crystal & symmetry & system & theory & migration barrier [eV] \\
\hline
Ba$_{4}$GeO$_{6}$ & R$\bar{3}$c & Ba vacancy hopping, ion charge: 2, path: the easiest & ML-r2SCAN on a learned potential's paths & 1.32 \\